Rough figures, taken from calculations and perturbed at random

monoclinic HfO₂ (P2₁/c), O-site N neighboring Hf-site Mg by approximate HSE06 => charge-state transition level (+/0) referenced to the VBM 2.49 eV
wurtzite GaN, Ga-site Mg neighboring Ga-site Li by approximate HSE06 (remark: the host may rearrange around Li_Ga–Mg_Ga(0)) => charge-state transition level (0/-) referenced to the VBM 0.84 eV
rutile SnO₂ (P4₂/mnm), Sn-site Zn neighboring O-site N by approximate HSE06 => charge-state transition level (0/2-) referenced to the VBM 2.21 eV
alpha-Al2O3 (R-3c), Si on Al's site next to a vacancy of O by approximate HSE06 (remark: Si_Al–v_O can rearrange into a lower defect) => charge-state transition level (-/2-) referenced to the VBM 7.07 eV
wurtzite AlN, N self-interstitial neighboring Al-site B by approximate HSE06 (remark: the host may rearrange around B_Al–N_i(-3); B_Al–N_i(-3) may not be converged) => charge-state transition level (-/3-) referenced to the VBM 5.39 eV
low quartz (SiO₂), O-site S neighboring Si-site P by approximate HSE06 => charge-state transition level (2+/+) referenced to the VBM 0.21 eV
HfZrO4 (Pc), La on Hf's site next to Mg on Hf's site, an ordered alloy by approximate HSE06 (remark: the host may rearrange around La_Hf–Mg_Hf(+2); the host may rearrange around La_Hf–Mg_Hf(+1)) => charge-state transition level (2+/+) referenced to the VBM 0.97 eV
4H-SiC, Si-site Mg neighboring Si-site Al by approximate HSE06 => charge-state transition level (-/2-) referenced to the VBM 1.11 eV